- Rb4Ba2SiGeO8 [Pmn21]: ML-r²SCAN shear modulus G 20.8 GPa
- BaCaMnS3 [Cmcm]: ML-r2SCAN+rVV10 shear modulus G 25.6 GPa
- tetragonal As4Ni2Sr [I4/mmm]: ML-r2SCAN+rVV10 shear modulus G 28.4 GPa
- cubic Hf3N5Y [F-43m]: ML-r²SCAN shear modulus G 77 GPa